Surrogate-model predictions for known or invented materials (not calculations):

Mn2O8Sn3 in P6_3mc by ML-r2SCAN+U => shear modulus 48.0 GPa